* SrSnO3/K0.5Na0.5SbO3 on PbZr0.75Sn0.25O3(001): an ML model of a dielectric-dependent hybrid + SOC (remark: this method failed a lab check) hole barrier from the first layer into the second -0.24 eV
* junction between YScO3 and BiSc0.25Lu0.75O3, coherently strained to (001)-oriented SrZr0.5Ti0.5O3: an ML model of a dielectric-dependent hybrid + SOC (remark: this method failed a lab check) hole barrier from the first layer into the second -0.93 eV
* β-Al0.25Ga1.75O3/β-Ga2O3 on β-Al1.25In0.25Ga0.5O3(010): an ML model of a dielectric-dependent hybrid + SOC (remark: this method failed a lab check) hole barrier from the first layer into the second 0.03 eV
* junction between KNbO3 and AgTaO3, coherently strained to (001)-oriented LaScO3: an ML model of a dielectric-dependent hybrid + SOC (remark: this method failed a lab check) hole barrier from the first layer into the second -0.30 eV
* junction between β-Al0.75In0.25GaO3 and β-Al0.5In0.5GaO3, coherently strained to (−201)-oriented β-AlIn0.25Ga0.75O3: an ML model of a dielectric-dependent hybrid + SOC (remark: this method failed a lab check) hole barrier from the first layer into the second -0.38 eV
* KTa0.75Nb0.25O3/PbTiO3 on K0.5Ag0.5NbO3(001): an ML model of a dielectric-dependent hybrid + SOC (remark: this method failed a lab check) hole barrier from the first layer into the second -1.18 eV
* junction between Ca0.5Sr0.5HfO3 and PbTiO3, coherently strained to (001)-oriented LaAl0.25Sc0.75O3: an ML model of a dielectric-dependent hybrid + SOC (remark: this method failed a lab check) hole barrier from the first layer into the second -1.57 eV
* junction between Ba0.5Ca0.5Hf0.25Sn0.75O3 and LaAl0.25Lu0.75O3, coherently strained to (001)-oriented NdScO3: an ML model of a dielectric-dependent hybrid + SOC (remark: this method failed a lab check) hole barrier from the first layer into the second -1.27 eV